Estimates, from a fitted model

# ML-estimated bandgap [electron-volts]; ML-estimated melting temperature [K]; ML-estimated static dielectric constant; ML-estimated Young modulus [gigapascals]
Ge0.08Sn0.92S, 1.16 975 32 45
AgAsO2, 2.87 809 12 44
Pb3Fe2RuO9, 1.52 1230 74 100
rubidium cadmium chromium selenide RbCdCrSe3, 1.33 1185 10 40
potassium sodium europium chloride K2NaEuCl6, 3.02 938 6.4 26
lanthanum mercury iron sulfide La3HgFeS7, 1.47 1571 18 67
strontium calcium zinc arsenide SrCaZnAs2, 1.34 1510 16 80
ZnTaO2N, 2.77 1705 35 230
Ca3P2O7, 6.03 1650 10 100
potassium copper iodide K2CuI3, 3.85 695 6.0 18
Sr0.96Ca0.04F2, 10.78 1657 6.7 90
SnBa2GeSe5, 1.69 1237 17 43
I0.9Au0.1Br, 1.42 350 6.7 12
Ba1.88Sr0.12YTaO6 (Fm-3m), 4.57 2871 38 210
CdTlAsS3 (C2/c), 2.16 781 19 32
barium strontium cobalt oxide Ba0.6Sr2.4Co2O6, 1.11 1688 14 130